Estimated by a model fitted to DFT

formula & functional & remark & interfacial work of separation [J m-2] \\
\hline
Fm-3m InTe(100) on Im-3m Ir3Ge7(100) & ML-estimated r²SCAN+rVV10 & - & 1.16 \\
tetragonal TiAl (110) on top of hexagonal SrP (10$\bar{1}$0) & ML-estimated r²SCAN+rVV10 & this method failed a lab check: work of separation & 1.75 \\
cubic HfC (100) on top of cubic MgAg (100) & ML-estimated r²SCAN+rVV10 & - & 2.63 \\
β-W (110) on top of rock-salt NdN (100) & ML-estimated r²SCAN+rVV10 & this method failed a lab check: work of separation & 2.57 \\